Machine-learning estimates, not calculations

surrogate HSE06 gives Ca on Al's site next to F on O's site in α-Al2O3 [R-3c] (remark: shallow levels aren't counted) an Ec − ε(0/−2) of 0.38 eV. surrogate HSE06 gives a La substitutional on Mg next to a B substitutional on Mg in MgO (remark: shallow levels aren't counted) an Ec − ε(0/−1) of 0.45 eV. ML-predicted HSE06 gives a substitutional Re dopant next to a substitutional I dopant in cubic C [Fd-3m, no. 227] (remark: shallow levels aren't counted) an Ec − ε(+4/+2) of 4.4 eV.